formula & functional & E$_{surf}$ [J/m^2] \\
\hline
(010) orthorhombic Lu$_{2}$Mo$_{3}$O$_{12}$ surface & ML-DFT (r2SCAN) & 0.59 \\